Formula  Space group  System  Functional  Remark  Result
hexagonal BaAl2O4 (barium aluminate)  #173  F_O center, in the growth that favours it most  ML-r2SCAN with HSE06 band edges  further charges may be stable  defect formation energy with E_F halfway between the VBM and CBM -0.27 eV
monoclinic Al1 C1 Ti2  #12  (001)-oriented surface  ML-RPBE  -  RPBE adsorption energy of N -2.24 eV
orthorhombic Ba12 Cd6 S2 Se15 Te1  #36  -  ML-r2SCAN+rVV10  -  shear modulus G 18.9 GPa
interface of AlxGa1−xAs (x = 0.125) with AlSb on a (110) In0.3625Ga0.6375As substrate  -  -  ML-HSE06+SOC  this method failed a lab check  valence band offset ΔE_v (positive if lower in the second layer) -0.58 eV
bilayer sodium  -  -  ML-r2SCAN+rVV10  this method failed a lab check  work of adhesion (W_ad) 0.273 J m⁻²
tetragonal La2 Ni4 Pd1 Sb3  #115  -  ML-r2SCAN  -  formation enthalpy -0.69 eV/atom
orthorhombic Al4 Rh1 Ti1 Y2  #38  -  ML-r2SCAN  -  B_0 93 GPa
PdBi2/single-layer α-In2Se3 (tetrahedral In down)  -  -  ML-r2SCAN+rVV10 with HSE06 band edges  this method failed a lab check  electron injection barrier 0.13 eV
rhombohedral C1 O3 Ti1  #167  (01-18)-oriented surface  ML-r2SCAN  -  VBM depth below vacuum 4.59 eV
SrSi on top of ZnTe(110)  -  -  ML-r2SCAN  -  interface energy per unit area -1.06 J m⁻²
orthorhombic Ba (barium)  #63  (100)-oriented surface  ML-RPBE  -  RPBE adsorption energy of O -2.35 eV
trigonal Sc1 Si1 Te3  #162  Br_Te center  ML-DD-RSH-CAM  further charges may be stable  (+1/0) level relative to the valence band maximum 1.20 eV
a-BYO3–single-layer WSe2 interface  -  -  ML-r2SCAN with hybrid band edges  a learned potential made the glass; this method failed a lab check  electron injection barrier 2.47 eV
Zr  P63/mmc  dilute Se solute  ML-r2SCAN  -  E_sol relative to the pure solute element -1.16 eV
monoclinic F1 La1 Ta1  #12  -  ML-r2SCAN  -  B_0 87 GPa
interface of SrSnO3 with La0.5Y0.5Al0.25Sc0.75O3 on a (001) KNbO3 substrate  -  -  an ML model of a dielectric-dependent hybrid+SOC  this method failed a lab check  conduction band offset ΔE_c (positive if lower in the first layer) 2.60 eV
BaUS3  Pnma  -  ML-r2SCAN+rVV10  -  effective mass (holes) 4.9 m0
trigonal As2 Li1 Y1 Zn1  #156  -  ML-r2SCAN+rVV10  -  mean κ_lat at room temperature with no phonon–isotope scattering (r2SCAN phonon BTE) 4.8 W m-1 K-1
cubic Cd1 S8 Ti4  #216  -  ML-r2SCAN  -  shear modulus G 27.6 GPa
glassy cobalt-gallium-aluminum-tantalum (58 at.% Co, 26 at.% Ga, 13 at.% Al and 3 at.% Ta)  -  -  ML-r2SCAN  a learned potential made the glass  density ρ 8.23 g cm⁻³
germanium-tellurium-sulfur glass (13 at.% Ge, 35 at.% Te and 52 at.% S)  -  -  ML-r2SCAN+rVV10  a learned potential made the glass  Young's modulus E 16.3 GPa
Sc in the Ir matrix (T = 550 K)  -  -  ML-r2SCAN  -  GB segregation free energy -0.62 eV
tetragonal Mn1 Sb2 Zr5  #140  -  ML-r2SCAN  -  formation enthalpy -0.59 eV/atom
amorphous SiO2/HfO2 with an oxide layer of 75% Po and 25% Mo  -  -  ML-r2SCAN  a learned potential made the glass; this method failed a lab check; the HfO2 is largely crystalline  threshold voltage shift ΔV_th -0.862 V
trigonal S1 Se1 Sn1  #156  Bi_Se center, in the growth that favours it most  ML-r2SCAN+rVV10 with HSE06 band edges  further charges may be stable  defect formation energy with E_F halfway between the VBM and CBM 1.34 eV
triclinic B2 Ga1 La1 O9 Pb1 Sr2  #2  (20-1)-oriented surface  ML-r2SCAN  -  surface energy 0.73 J m⁻²
(Si0.88Ge0.12)O2 glass  -  -  ML-r2SCAN with HSE06's shift  a learned potential made the glass; this method failed a lab check  predicted optical band gap (Tauc) 6.48 eV
tetragonal Cd4 Cs1 P3  #123  -  ML-r2SCAN+rVV10  -  B_0 36.3 GPa
amorphous Hf53Ge28Zr15Si4 oxide  -  -  ML-r2SCAN+rVV10  a learned potential made the glass  energy of formation ΔE_f -3.12 eV/atom
orthorhombic Be1 Cl3 Cs1  #62  Cs_i center  ML-HSE06  further charges may be stable  (+1/0) level relative to the valence band maximum 6.15 eV
trigonal O6 Sb1 Sn1 Y1  #149  -  ML-r2SCAN  -  electronic part of the relative permittivity at the r²SCAN level 3.70
Pm-3m RbAu(110) on Pnma CaZrO3(100)  -  -  ML-r2SCAN+rVV10 with HSE06 band edges  -  valence band offset ΔE_v (positive if lower in the substrate) 2.84 eV